Machine-learning estimates, not calculations

According to estimated HSE06, a complex of a single Li interstitial and P on the Si sublattice at nearest-neighbour separation in zinc-blende SiC has a neutral-state association energy of -0.53 eV.
At the ML-estimated HSE06 level, a nearest-neighbor pair of Se on the As site and substitutional P on the Ga sublattice in zinc-blende GaAs in F-43m shows a binding energy (positive if they attract) (Fermi level at the conduction band's bottom) of 0.72 eV.
According to ML-estimated HSE06, a complex of antimony substituting for tin and interstitial hydrogen in α-SnO in P4/nmm has a binding energy (positive if they attract) (Sb_Sn(+1) + H_i(+1) → Sb_Sn–H_i(+2)) of -0.15 eV.
At the ML-HSE06 level, an interstitial N atom directly beside the O_i defect in baddeleyite (ZrO2) (remark: shallow levels aren't counted) shows an energy of the +2/+1 transition above the valence band top of 1.63 eV.
According to ML-predicted HSE06, substitutional Mg on the Si site and an extra H atom between lattice sites on neighbouring sites in zircon, ZrSiO4 has a stabilization energy of the pair in Mg_Si(-2) + H_i(-1) → Mg_Si–H_i(-3) of -0.5 eV.
According to ML-HSE06, the -2 state of the Se_P–V_P complex in zinc-blende GaP has an energy barrier for diffusion (excluding formation) of 3.08 eV.
At the ML-HSE06 level, Ag on the In site paired with Sn on the In site in bixbyite In2O3 in Ia-3 shows a stabilization energy of the pair in Ag_In(-2) + Sn_In(+1) → Ag_In–Sn_In(-1) of 0.82 eV.
At the estimated HSE06 level, the Be_Hf-Ge_Hf pair in Hf0.5Zr0.5O2 in hafnia's polar orthorhombic form, with Hf and Zr in alternate (001) planes shows a binding energy (attraction positive) for Be_Hf(-2) + Ge_Hf(0) → Be_Hf–Ge_Hf(-2) of 0.45 eV.
According to estimated r2SCAN, the As interstitial [0] in Si2N2O in Cmc21 (orthorhombic) has a migration energy of 0.81 eV.
According to ML-predicted r2SCAN, K_Ge with a neighbouring V_Ge in the -1 charge state in germanium has a rate-limiting migration barrier of 1.84 eV.
According to surrogate HSE06, the nearest-neighbour pair of the Si_O substitutional defect and the Al_Ti substitutional defect in tetragonal SrTiO3 has an equilibrium binding energy at the conduction band's bottom of 0.01 eV.
According to ML-estimated HSE06, an extra, interstitial iron atom beside lanthanum in place of one titanium atom in anatase TiO2 has an association energy for La_Ti(-1) + Fe_i(+1) → La_Ti–Fe_i(0) of 0.16 eV.